formula, space group, theory, static dielectric constant
Ba₂LaNbO₆ (barium lanthanum niobium oxide), I4/m, ML-r2SCAN, 49.6